* (001) Au2 Pb1 Rb1 surface in Pmna, No. 53: ML-r²SCAN surface energy 0.3 J/m²
* Ca3 Co1 Ga1 O6 in C2/c, No. 15: ML-r2SCAN+U hole mass 5 m_e
* Fe(110) on LaGaO3(100) (orthorhombic perovskite structure): ML-r2SCAN+rVV10 (remark: this method failed a lab check) work of separation 2.0 J/m²
* NbMoS₄ in bilayer form: ML-r2SCAN+rVV10 (remark: this method failed a lab check) work of separation 0.38 J/m²